A fitted model's guesses for known or invented materials (not calculations):

amorphous Ba88Al12 oxynitride with 5% N | ML-r2SCAN with HSE06's shift (remark: a learned potential made the glass; this method failed a lab check) | predicted Tauc gap 3.07 eV
RhSbS4 in Cmmm | ML-r2SCAN+U | formation energy -0.39 eV per atom